Surrogate-model predictions

At the ML-predicted HSE06 level, a nearest-neighbor pair of S in place of one Ge atom and Pt on the Ge site in diamond-cubic Ge (remark: shallow levels aren't counted) shows a thermodynamic +1/0 level above the valence band of 0.18 eV.

According to ML-DFT-HSE06, an interstitial Ni atom neighboring an interstitial vanadium atom in elemental silicon has a binding energy (positive if they attract) (Ni_i(0) + vanadium_i(0) → Ni_i–vanadium_i(0)) of 0.42 eV.

At the surrogate HSE06 level, C on O's site next to interstitial F in beta-Ga2O3 (space group C2/m) (remark: shallow levels aren't counted) shows a transition level above valence band (+3/+1) of 2.48 eV.

At the ML-HSE06 level, K at an interstitial site directly beside the O_N substitutional defect in wurtzite AlN shows a pair binding energy at total charge +2 of -0.56 eV.

At the surrogate HSE06 level, a nearest-neighbor pair of magnesium replacing a hafnium atom and barium substituting for zirconium in Hf0.5Zr0.5O2 in hafnia's polar orthorhombic form, with Hf and Zr in alternate (001) planes shows a fixed-charge binding energy (q = -2) of 1.13 eV.

At the ML-predicted HSE06 level, the +4 state of C_i in garnet Y3Al5O12 shows a kinetic barrier to long-range diffusion of 1.51 eV.

According to ML-HSE06, hafnium in place of one gallium atom next to a vacant gallium site in ZB GaAs has a stabilization energy of the pair in Hf_Ga(+1) + v_Ga(-3) → Hf_Ga–v_Ga(-2) of 1.06 eV.

According to ML-estimated HSE06, the first-neighbour pair formed by one Y atom in place of a host Si atom and substitutional Re on the Si site in alpha-quartz SiO2 (space group P3221) has a binding energy of the -1 complex of 0.4 eV.

At the estimated HSE06 level, C on Ga's site next to Y on Ga's site in alpha-GaN (remark: shallow levels aren't counted) shows a +2/+1 ionization level above the VBM of 0.35 eV.

At the ML-HSE06 level, the nearest-neighbour configuration of Y substituting for Ga and an interstitial H atom in zinc-blende GaP shows a binding energy (positive if they attract) (between neutral defects) of 0.24 eV.

At the estimated r2SCAN level, vacancy-mediated Te_O (V_O partner) in charge state +2 in Al2O3 (space group R-3c) (corundum) shows a kinetic barrier to long-range diffusion of 3.23 eV.

According to surrogate HSE06, Al on Ti's site next to interstitial Co in anatase TiO2 has a fixed-charge binding energy (q = 0) of 0.26 eV.

At the ML-predicted HSE06 level, C on O's site next to interstitial Cr in rutile GeO2 (remark: shallow levels aren't counted) shows a transition level for +6/+5 relative to the VBM of 0.51 eV.

At the ML-HSE06 level, substitutional W on the Hf site and Nb occupying one Hf site on neighbouring sites in monoclinic HfO2 shows an energy gain upon Nb_Hf(-1) + W_Hf(0) → Nb_Hf–W_Hf(-1) of 0.08 eV.

According to ML-HSE06, one Ga atom in place of a host O atom paired with As occupying one Zr site at nearest-neighbour distance in ZrSiO4 (space group I41/amd) (remark: shallow levels aren't counted) has a transition level above valence band (-2/-3) of 5.56 eV.

At the ML-HSE06 level, the Ga_In-N_i complex in bixbyite In2O3 shows a binding energy for all-neutral constituents of 0.42 eV.

According to ML-estimated r2SCAN, As on the O site paired with a O vacancy with charge -1 in Y2O3 (bixbyite) has a kinetic barrier to long-range diffusion of 2.79 eV.

At the ML-estimated HSE06 level, Mg on the Si sublattice with the Zr-on-Si substitution as its nearest neighbour in beta-Si3N4 (space group P63/m) (remark: shallow levels aren't counted) shows a thermodynamic -1/-2 level above the valence band of 1.52 eV.

According to surrogate r2SCAN, Br_C bound to a nearest-neighbour C vacancy with charge +1 in C (space group Fd-3m) (diamond-cubic) has a long-range migration barrier of 8.88 eV.

According to ML-predicted HSE06, the Br_O-Si_O pair in litharge-type SnO has an association energy for Br_O(+1) + Si_O(+4) → Br_O–Si_O(+5) of -0.25 eV.

At the ML-estimated HSE06 level, the 1NN complex of a single Fe atom replacing Al with a single P atom replacing Al in rhombohedral LaAlO3 (space group R-3c) (remark: shallow levels aren't counted) shows a +2/+1 charge-state transition energy above the VBM of 3.15 eV.

According to ML-predicted HSE06, a complex of a sodium atom occupying a molybdenum site and a nickel atom at an interstitial site in bulk 2H-MoS2 has an energy lowering upon pairing, Na_Mo(-2) + Ni_i(0) → Na_Mo–Ni_i(-2) of 1.43 eV.

According to ML-estimated r2SCAN, the interstitial Fe atom [+1] in HfSiO4 (space group I41/amd) (zircon-type) has a diffusion barrier of 0.51 eV.

According to ML-HSE06, C substituting for La with F at an interstitial site as its nearest neighbour in A-La2O3 has a binding energy of the neutral pair of 4.62 eV.

According to surrogate HSE06, the 1NN complex of the C_Ca substitutional defect with one F atom in an interstitial position in fluorite CaF2 (remark: shallow levels aren't counted) has an energy of the +2/+1 transition above the valence band top of 1.07 eV.

According to ML-HSE06, an empty Ga lattice site adjacent to a single Y atom replacing Ga in zinc-blende GaSb has a binding energy of the -2 complex of 0.3 eV.

At the surrogate r2SCAN level, Au_int(+1) in BAs (zinc-blende) shows a kinetic barrier to long-range diffusion of 1.01 eV.

According to ML-estimated HSE06, a vacancy on the As site beside a La_Ga substitution in CuAu-type InGaAs2 (an ordered alloy) has a binding energy of the pair in charge state +1 of 0.65 eV.

At the ML-estimated HSE06 level, substitutional chlorine on the oxygen sublattice beside chlorine in place of one oxygen atom in cuprite Cu2O shows a neutral complex dissociation energy of 0.67 eV.

According to ML-HSE06, the +2 state of C_Te + V_Te complex in CdTe (zinc-blende) has a migration barrier of 1.46 eV.

At the estimated HSE06 level, Te on the O sublattice with Lu at a site normally held by Si as its nearest neighbour in orthorhombic Si2N2O (remark: shallow levels aren't counted) shows a +1/0 ionization level above the VBM of 1.85 eV.

According to ML-HSE06, boron at a silicon site paired with an extra, interstitial nitrogen atom in 4H-SiC has a E_B (neutral) of 2.94 eV.